Predictions of a model fitted to DFT for materials that may not exist (not calculations).

| compound | symmetry | method | remark | result |
|---|---|---|---|---|
| Al3Sb3Se2Zn2 | C2 | ML-DFT (r2SCAN) | - | bulk modulus B 56 GPa |
| PdCoO2(01−11) (delafossite structure)–CuZn(110) interface | - | ML-r2SCAN+rVV10 | this method failed a lab check | interface separation energy 2.18 J m⁻² |
| (100) neodymium monoselenide surface | Fm-3m | ML-r2SCAN+rVV10 | - | E_vac − EF 2.64 eV |
| SrIn2P2(10-12) (P63/mmc)/Ag2ZnSnS4(001) (I-42m) interface | - | ML-r2SCAN+rVV10 with HSE06 band edges | - | Ev(film) - Ev(substrate) 1.33 eV |